About these data: all values are estimated by a machine-learned model of the named method and are neither calculated nor measured. Some random noise has been added.

Using ML-predicted hybrid DFT (HSE06), we find that the binding energy (drop in energy from two distant neutral defects to one neutral pair) for a pair of adjacent defects in ML MoS2 comprising the As_S substitutional defect and an adsorbed F atom is 2.2 eV.
Result for an iron interstitial adjacent to tellurium-site antimony (Fe_i–Sb_Te) in CdTe, ML-predicted hybrid DFT (HSE06) level, pairing energy (neutral defects, energy cost of separating the pair): 1.45 eV.
Within ML-predicted hybrid DFT (HSE06), the Eb for neutral defects (positive means attraction) for the Ba_Ge-Hf_Ge complex in rutile GeO2 comes to 0.3 eV.
Checked the ML-predicted hybrid DFT (HSE06) binding energy of the complex (energy released on pairing) for neutral pair from neutral constituents for interstitial Mn next to interstitial Ti in zinc-blende InP (F-43m) and got about 1.7 eV.
Q: What is the ML-predicted hybrid DFT (HSE06) E_bind for neutral defects (positive if bound) for the vacancy-H pair (V_Hf–H_i) in HfSiO4 (I41/amd)? A: 6.29 eV.
Using ML-predicted hybrid DFT (HSE06), we find that the binding energy (positive if they attract) (between neutral defects) for the complex formed by Sn on the Si site and P on the O site in quartz (SiO2) (P3_221) is about 0.3 eV.
Note that the ML-predicted hybrid DFT (HSE06) binding energy (positive if they attract) (between neutral defects) for a Zr–vacancy defect pair ($\mathrm{Zr_{B}}$–$\mathrm{V_{B}}$) in zinc blende boron nitride is about 5.9 eV.
Evaluating the binding energy (positive if they attract) (between neutral defects) for the (W_i + Na_i) complex in monoclinic ZrHfO4 (Pc, long-range-ordered alloy) with ML-predicted hybrid DFT (HSE06) gives about 0.5 eV.
With exchange and correlation described by ML-predicted hybrid DFT (HSE06), the binding energy (positive if they attract) (between neutral defects) for interstitial Ni next to interstitial Pd in theta-Al2O3 (C2/m) is about 1.67 eV.
Density functional theory with ML-predicted hybrid DFT (HSE06) puts the pair binding energy for neutral pair from neutral constituents (> 0 is attractive) for the Ba_{Si}-In_{Si} complex in beta-Si3N4 at 0.1 eV.
Within the ML-predicted hybrid DFT (HSE06) approximation, the binding energy (separated minus paired, all defects neutral) for a pair of adjacent defects in ML WS2 comprising one Al atom in place of a host W atom and As substituting for S takes the value 0.65 eV.
With exchange and correlation described by ML-predicted hybrid DFT (HSE06), the binding energy (positive if they attract) (between neutral defects) for Li on Ce's site next to interstitial Li in ceria (CeO2) (Fm-3m) is 3.48 eV.
For reference, the ML-predicted hybrid DFT (HSE06) binding energy (neutral pair from neutral constituents, positive if bound) for S on O's site next to Sn on Cu's site in Cu2O (Pn-3m) is about -0.3 eV.
In this work, the association energy (positive if bound) for neutral defects for P on O's site next to Se on O's site in hexagonal La2O3 (P-3m1) at the ML-predicted hybrid DFT (HSE06) level is -0.9 eV.
The ML-predicted hybrid DFT (HSE06) number for the association energy (neutral defects, positive means attraction) of Sc on Si's site next to Zn on Si's site in α-quartz SiO2 (P3221) is 0.4 eV.
Turning to the Re–F complex (Re(Hf)–F(O)) in monoclinic hafnia, the ML-predicted hybrid DFT (HSE06) E_bind (energy cost of separating the pair) for neutral defects amounts to about 4.1 eV.
For a Si–Na defect pair (Si_O–Naᵢ) in cuprite Cu₂O, we find the ML-predicted hybrid DFT (HSE06) complex binding energy for neutral pair from neutral constituents (positive means attraction) to be about 1.3 eV.
